| compound | method | remark | ideal work of separation with unrelaxed surfaces [J/m^2] |
|---|---|---|---|
| MgSc on amorphous HfSiO4 with 2 O/nm² between them | ML-r²SCAN | a learned potential made the glass | 2.37 |
| crystalline NiW on amorphous HfO2 with 4.5 O/nm² between them | ML-r²SCAN | a learned potential made the glass | 2.95 |